Estimated by a model fitted to DFT

m-hafnia, Hf_{O}-Li_{i} complex by surrogate HSE06 => binding energy of the complex (energy released on pairing) for (Hf_{O}–Li_{i})^{+7} formed from Hf_{O}^{+6} + Li_{i}^{+1} -0.83 eV
hexagonal gallium(III) nitride, P_{Ga}-Re_{Ga} complex by ML-estimated HSE06 => binding energy of the complex (energy released on pairing) for neutral defects 1.2 eV
alpha-aluminum oxide in R-3c, Sb_{Al}-Cr_{i} complex by estimated HSE06 => binding energy of the complex (energy released on pairing) for neutral defects 1.14 eV
diamond cubic silicon, Te_{Si}-Fe_{i} complex by ML-predicted HSE06 => binding energy of the complex (energy released on pairing) for (Te_{Si}–Fe_{i})^{+2} formed from Te_{Si}^{+2} + Fe_{i}^{0} 0.13 eV
bixbyite indium(III) oxide in Ia-3, Be_{In}-Ca_{In} complex by ML-predicted HSE06 => binding energy of the complex (energy released on pairing) for (Be_{In}–Ca_{In})^{-1} formed from Be_{In}^{0} + Ca_{In}^{-1} 0.44 eV
h-boron nitride, Al_{B}-As_{N} complex by surrogate HSE06 => binding energy of the complex (energy released on pairing) for (Al_{B}–As_{N})^{-2} formed from Al_{B}^{-2} + As_{N}^{0} 1.18 eV
beta-silicon nitride, Sn_{Si}-Be_{i} complex by surrogate HSE06 => binding energy of the complex (energy released on pairing) for Fermi level in the middle of the gap 1.18 eV
monoclinic gallium(III) oxide, Sc_{Ga}-Sn_{Ga} complex by ML-predicted HSE06 => binding energy of the complex (energy released on pairing) for Fermi level at the conduction band minimum 0 eV
cubic indium(III) phosphide in F-43m, Be_{In}-Fe_{i} complex by ML-predicted HSE06 => binding energy of the complex (energy released on pairing) for Fermi level at the valence band maximum 1.11 eV
cubic Y2O3 in Ia-3, interstitial Cu next to interstitial F by estimated HSE06 => binding energy of the complex (energy released on pairing) for Fermi level in the middle of the gap 0.56 eV
wurtzite aluminum nitride in P6_3mc, Y_{Al}-Mn_{i} complex by ML-predicted HSE06 => binding energy of the complex (energy released on pairing) for (Y_{Al}–Mn_{i})^{-1} formed from Y_{Al}^{0} + Mn_{i}^{-1} 0.59 eV
TeZn, B incorporated on the Zn sublattice neighboring Cl incorporated on the Te sublattice by surrogate HSE06 => binding energy of the complex (energy released on pairing) for (B_{Zn}–Cl_{Te})^{0} formed from B_{Zn}^{+1} + Cl_{Te}^{-1} 0.87 eV
wurtzite zinc(II) oxide in P6_3mc, C dopant on an O site paired with interstitial vanadium by estimated HSE06 => binding energy of the complex (energy released on pairing) for neutral defects 2.25 eV
HZO in Pc, N_{O}-V_{Zr} complex, an ordered alloy by ML-predicted HSE06 => binding energy of the complex (energy released on pairing) for (N_{O}–V_{Zr})^{+1} formed from N_{O}^{+2} + V_{Zr}^{-1} 4.98 eV
rutile SnO2 in P42/mnm, Na on Sn's site next to Zn on Sn's site by surrogate HSE06 => binding energy of the complex (energy released on pairing) for (Na_{Sn}–Zn_{Sn})^{-2} formed from Na_{Sn}^{-1} + Zn_{Sn}^{-1} 1.04 eV
α-quartz silicon dioxide, C_{O}-Li_{i} complex by ML-HSE06 => binding energy of the complex (energy released on pairing) for neutral defects 4.11 eV
zinc-blende gallium(III) arsenide in F-43m, Ag_{Ga}-Ti_{Ga} complex by ML-HSE06 => binding energy of the complex (energy released on pairing) for (Ag_{Ga}–Ti_{Ga})^{-2} formed from Ag_{Ga}^{-2} + Ti_{Ga}^{0} 0.11 eV
4H-silicon carbide, Cl_{C}-Si_{i} complex by ML-HSE06 => binding energy of the complex (energy released on pairing) for (Cl_{C}–Si_{i})^{-1} formed from Cl_{C}^{-1} + Si_{i}^{0} 3.13 eV
hexagonal germania, Mo_{Ge}-Y_{Ge} complex by estimated HSE06 => binding energy of the complex (energy released on pairing) for neutral defects 2.56 eV
cubic Sc2O3 in Ia-3, Nb on Sc's site next to interstitial Cu by estimated HSE06 => binding energy of the complex (energy released on pairing) for (Nb_{Sc}–Cu_{i})^{+3} formed from Nb_{Sc}^{+2} + Cu_{i}^{+1} -0.14 eV
wurtzite beryllia, Lu_{Be}-Si_{Be} complex by estimated HSE06 => binding energy of the complex (energy released on pairing) for neutral defects 1.44 eV
anatase titania, Al_{Ti}-Fe_{Ti} complex by ML-estimated HSE06 => binding energy of the complex (energy released on pairing) for (Al_{Ti}–Fe_{Ti})^{-3} formed from Al_{Ti}^{-1} + Fe_{Ti}^{-2} -0.1 eV
cubic gallium(III) phosphide, Mg_{Ga}-Sn_{Ga} complex by estimated HSE06 => binding energy of the complex (energy released on pairing) for (Mg_{Ga}–Sn_{Ga})^{0} formed from Mg_{Ga}^{-1} + Sn_{Ga}^{+1} 0.34 eV
zircon-type hafnium orthosilicate, Be_{Hf}-Mn_{Hf} complex by ML-estimated HSE06 => binding energy of the complex (energy released on pairing) for (Be_{Hf}–Mn_{Hf})^{-3} formed from Be_{Hf}^{-2} + Mn_{Hf}^{-1} -0.27 eV